Neural-network predictions for known or invented materials

NiS(022̄1) grown on tetragonal BaTiO₃(100) by ML-r²SCAN+rVV10 => interface dipole 0.39 eV
Fm-3m Ag(100) on R-3m RbDyO2(10-14) by ML-r²SCAN+rVV10 => interface dipole 2.24 eV
Ag₃AsS₃(112̄0) grown on cubic CdS(110) by ML-r²SCAN+rVV10 => interface dipole -0.11 eV
P63/mmc BaAgP(0001) on I4/mmm Ba2CdSb2(101) by ML-r²SCAN+rVV10 => interface dipole -0.90 eV
Pmmn Cu3Sn(001) on Fm-3m CaSe(100) by ML-r²SCAN+rVV10 => interface dipole 1.14 eV
Cu₂CdGeTe₄(103) grown on cubic La₂O₃(110) by ML-r²SCAN+rVV10 => interface dipole 1.94 eV
SrZnF₄(001) grown on TiNiSn(110) by ML-r²SCAN+rVV10 => interface dipole -0.40 eV
VRh₃(100) grown on KZnF₃(100) by ML-r²SCAN+rVV10 => interface dipole 0.74 eV
ScPd₃(110) grown on V₂MoO₈(010) by ML-r²SCAN+rVV10 => interface dipole -2.41 eV
SrF₂(111) grown on GeSb₂Te₄(0001) by ML-r²SCAN+rVV10 => interface dipole 0.04 eV
R-3m Th3N4(0001) on P63/mmc WSe2(0001) by ML-r²SCAN+rVV10 => interface dipole 0.06 eV
Pb₂OClF(010) grown on HfO₂(010) (Pbca) by ML-r²SCAN+rVV10 => interface dipole -0.58 eV
NiAl(111) grown on FeGa₃(001) by ML-r²SCAN+rVV10 => interface dipole 0.26 eV
Fm-3m TaC(100) on P-421m BaS3(001), fit 2 by ML-r²SCAN+rVV10 => interface dipole -0.89 eV
YH₂(111) grown on AgCl(100) by ML-r²SCAN+rVV10 => interface dipole -1.25 eV
PbSe(111) grown on SrSiO₃(111̄) by ML-r²SCAN+rVV10 => interface dipole 0.24 eV
Li₃NbO₄(100) grown on RuSi(110) by ML-r²SCAN+rVV10 => interface dipole -1.82 eV
Pb(100) grown on Li₂O(111) by ML-r²SCAN+rVV10 => interface dipole 0.90 eV
CuGaSe₂(101) grown on HfCO₄(100) (I4₁/amd), coincidence cell 2 by ML-r²SCAN+rVV10 => interface dipole 0.33 eV
Ag(100) grown on hexagonal BN(0001) by ML-r²SCAN+rVV10 => interface dipole 0.85 eV
Fm-3m Rh(100) on Fm-3m ScN(100) by ML-r²SCAN+rVV10 => interface dipole 1.74 eV
YNiSb(110) grown on BP(100) by ML-r²SCAN+rVV10 => interface dipole -1.51 eV
Pd₃Sn(100) grown on BeSiN₂(100) by ML-r²SCAN+rVV10 => interface dipole -0.17 eV
P-1 HfZrO4(110) [baddeleyite (110)] on P-1 HfZrO4(001) [baddeleyite (001)] by ML-r²SCAN+rVV10 => interface dipole -1.08 eV